Surrogate-model predictions

Formula, Method, Remark, Work of separation [J/m²]
cubic Rh(100) on a cubic SmRh(111) substrate, ML-r2SCAN+rVV10, -, 4.03
In(101)/FeB-structured TiSi(110) interface, ML-r2SCAN+rVV10, "this method has passed no lab check, and failed one on pairs that react", 1.5
P63/mmc Hf(10-11) on R3m MoS2(0001), ML-r2SCAN+rVV10, this method failed a lab check: work of separation, 2.62
hexagonal Ti2AlN(0001) on a cubic MgPd(111) substrate, ML-r2SCAN+rVV10, -, 3.66
Pm-3m NbRh3(110) on I-4 Zr3Te(100), ML-r2SCAN+rVV10, -, 4.31
hexagonal Zr(10-10) on a cubic Ni(111) substrate, ML-r2SCAN+rVV10, -, 4.25
orthorhombic PdGe(101) on a hexagonal PdTe(10-10) substrate, ML-r2SCAN+rVV10, -, 1.34
tetragonal TiAl(101) on a hexagonal Pt2Ge(10-10) substrate, ML-r2SCAN+rVV10, -, 4.04
cubic ZrB12(100) on a hexagonal Tc(0001) substrate, ML-r2SCAN+rVV10, -, 4.46
cubic LaTe(100) on an orthorhombic MgTi2O5(110) substrate, ML-r2SCAN+rVV10, this method failed a lab check: work of separation, 1
Sr(111)/tugarinovite-structured WO2(111) interface, ML-r2SCAN+rVV10, "this method has passed no lab check, and failed one on pairs that react", 1.8
hexagonal Os(0001) on a cubic CsPbF3(110) substrate, ML-r2SCAN+rVV10, this method failed a lab check: work of separation, 0.92
hexagonal Hf5Al3N(0001) on an orthorhombic ZrTe5(010) substrate, ML-r2SCAN+rVV10, -, 1.67
hexagonal Nb5N6(0001) on a cubic Li2Te(111) substrate, ML-r2SCAN+rVV10, this method failed a lab check: work of separation, 1.74
cubic LaMg3(110) on a hexagonal Ti5Si3(10-11) substrate, ML-r2SCAN+rVV10, -, 2.38
tetragonal CaGeN2(100) on a tetragonal ZrO2(100) substrate, ML-r2SCAN+rVV10, -, 2.1
F-43m BeTe(110) on Pnnm RuSb2(110), ML-r2SCAN+rVV10, -, 0.46
cubic Rh(111) on a cubic AgI(110) substrate, ML-r2SCAN+rVV10, this method failed a lab check: work of separation, 1.1
tetragonal CoPt(101) on a cubic HfB12(111) substrate, ML-r2SCAN+rVV10, -, 4.87
cubic MgPd(100) on an orthorhombic Sb2S3(100) substrate, ML-r2SCAN+rVV10, this method failed a lab check: work of separation, 1.51
Ce(001)/aluminium diboride-structured MgB2(10−11) interface, ML-r2SCAN+rVV10, "this method has passed no lab check, and failed one on pairs that react", 2.71
tetragonal CsAgO(101) on a trigonal Ba5Nb4O15(0001) substrate, ML-r2SCAN+rVV10, -, 0.62
I4/mmm HfH2(101) on P63mc CdS(10-10), ML-r2SCAN+rVV10, this method failed a lab check: work of separation, 1.05
trigonal Sb2Te(0001) on a hexagonal LaGa2(0001) substrate, ML-r2SCAN+rVV10, -, 2.04
hexagonal Li3P(0001) on a trigonal Te(10-10) substrate, ML-r2SCAN+rVV10, -, 0.59
orthorhombic TaB(010) on an orthorhombic PdGe(101) substrate, ML-r2SCAN+rVV10, -, 4.04
TiAl(101) on PbF2(110) (fluorite structure), ML-r2SCAN+rVV10, this method failed a lab check: a work of adhesion's change between two substrates, 1.31
Mg(0001)/rock salt-structured ZrN(001) interface, ML-r2SCAN+rVV10, "this method has passed no lab check, and failed one on pairs that react", 1.29
tetragonal Nb3Si(110) on a cubic Fe3O4(111) substrate, ML-r2SCAN+rVV10, -, 3.32
hexagonal LiPd(0001) on an orthorhombic ZrPtGe(100) substrate, ML-r2SCAN+rVV10, -, 3.73
tetragonal CoF2(100) on an orthorhombic Si2N2O(100) substrate, ML-r2SCAN+rVV10, -, 2.53
cubic Pt(111) on a TaN(10-11) [P-6m2] substrate, ML-r2SCAN+rVV10, -, 5.37